These calculated values have been blurred a little, so none is exact.

The predicted electron barrier from the first layer into the second for AlAs0.8125P0.1875/Zn0.125Mg0.875S on ZnS0.125Se0.875(110) (remark: this method failed a lab check: barrier for electrons), using approximate HSE06 with spin–orbit coupling, is about 0.58 eV.
Approximate HSE06 with spin–orbit coupling puts the electron barrier from the first layer into the second for GaSb/InAs0.5625Sb0.4375 on GaSb(001) (remark: a layer has next to no gap) at about -0.9 eV.
At the approximate HSE06 with spin–orbit coupling level, the electron barrier from the first layer into the second for In0.3125Ga0.6875P/AlAs0.125P0.875 on GaP(110) is -0.20 eV.
Here the electron barrier from the first layer into the second for an InAlAs (In content 62.5%)/GaSb heterostructure, pseudomorphic on InP0.875Sb0.125(001) is given by approximate HSE06 with spin–orbit coupling as about 0.39 eV.
In this work, the electron barrier from the first layer into the second for an AlAs/GaP heterostructure, pseudomorphic on GaP0.875Sb0.125(001) at the approximate HSE06 with spin–orbit coupling level is about 0.14 eV.
Modelling an AlGaAs (Al content 50%)/AlAsP (P content 31.25%) heterostructure, pseudomorphic on Al0.1875Ga0.8125As(001) with approximate HSE06 with spin–orbit coupling, one finds that the electron barrier from the first layer into the second is -0.49 eV.
The value we adopt for the approximate HSE06 with spin–orbit coupling electron barrier from the first layer into the second of Al0.625Ga0.375N/AlN on AlN(0001) is about 0.5 eV.
The electron barrier from the first layer into the second for an InAsP (P content 56.25%)/InPSb (Sb content 18.75%) heterostructure, pseudomorphic on GaSb(001), according to approximate HSE06 with spin–orbit coupling, is about 0.33 eV.
In the approximate dielectric-dependent hybrid with spin–orbit coupling description of a β-Al0.25In0.25Ga1.5O3/β-(Al0.375Ga0.625)2O3 heterostructure, pseudomorphic on β-Al0.75Ga1.25O3(010), the electron barrier from the first layer into the second is about 0.85 eV.
For an In0.5Ga0.5P0.4375Sb0.5625/InAs heterostructure, pseudomorphic on InAs(110), the electron barrier from the first layer into the second at the approximate HSE06 with spin–orbit coupling level of theory is -0.28 eV.
Within the approximate HSE06 with spin–orbit coupling approximation, the electron barrier from the first layer into the second for a CdSSe (Se content 56.25%)/CdS0.375Se0.0625Te0.5625 heterostructure, pseudomorphic on GaSb(001) takes the value 0.4 eV.
With approximate HSE06 with spin–orbit coupling, the electron barrier from the first layer into the second for an InSb/InAlSb (In content 62.5%) heterostructure, pseudomorphic on In0.625Al0.375Sb(001) is 0.12 eV.
